Surrogate-model predictions

At the estimated r2SCAN+rVV10 level, F-43m ZnSe(111)A on F-43m GaAs(111)B shows a work per unit area to separate the interface into two free surfaces of 1.86 J m⁻².
According to estimated r2SCAN+rVV10, Pm-3m LaZn(100) on Pm-3m RuAl(100) has a work per unit area to separate the interface into two free surfaces of 4.45 J m⁻².